Output of a DFT surrogate for materials that may not exist (not calculations):

crystal; space group; system; method; remark; result
orthorhombic Sr5As2S2; Pnma; (1 2 1)-oriented surface, from the bulk band edges; ML-r²SCAN+rVV10; -; ionization energy 2.86 eV
amorphous Al0.5Ti0.5O1.07N0.46 on an In2AsP substrate; -; -; ML-r²SCAN with hybrid band edges; "a learned potential made the glass; this method failed a lab check"; electron barrier 1.70 eV
Sc5Si3 on In2AsP(001); -; -; ML-r²SCAN; -; interface energy -0.71 J/m²
monoclinic VH4B3O5; C2/c; -; ML-r²SCAN; -; electron effective mass 6.6 electron masses
monoclinic C2H5Cu2N5O5S; P2_1/c; -; ML-HSE; -; predicted band gap 3.40 eV
melt-quenched amorphous Te0.53As0.28Ge0.15Si0.04; -; -; an ML model of a learned potential; -; density 5.08 g/cm³
trigonal TlNaTeCl6; P312; -; ML-r²SCAN+rVV10; -; electron effective mass 1.36 electron masses
rhombohedral TlLaTe2; R-3m; -; ML-r²SCAN; -; bulk modulus 29.1 GPa
monoclinic K2ZnBr4; P2_1; -; ML-r²SCAN+rVV10; -; hole mass 2.33 m_e
Ba6ZrO8; Fm-3m; Ba migration by the vacancy mechanism, charge: 2, path: the easiest; ML-r²SCAN on a learned potential's paths; -; migration barrier 1.04 eV
bilayer SrAl2Se4; -; -; ML-r²SCAN+rVV10; this method failed a lab check; work of separation 0.262 J/m²
film of NiAl(110) on Si2N2O(010); -; -; ML-r²SCAN+rVV10 with HSE06 band edges; -; electron barrier 4.09 eV